Surrogate-model predictions

| Compound | Case | Method | Complex binding energy (energy cost of separating the pair) for F_{O}^{+} + Fe_{i}^{2-} ⇌ (F_{O}-Fe_{i})^{-} [eV] |
|---|---|---|---|
| m-HfO2 | defect pair of Fe in an interstitial position and a F dopant on an O site (Fe_{i}–F_{O}) | surrogate HSE06 | 1.05 |